Within ML-r2SCAN + spin-orbit coupling, rhombohedral Cs2Mg(TeO3)2 (#166) is found to have a valence-band spin splitting Δv of 0.00 meV.
Within ML-r2SCAN + spin-orbit coupling, cubic K4NaLi3Ag8Cl16 (#202) is found to have a valence-band spin splitting Δv of 0.00 meV.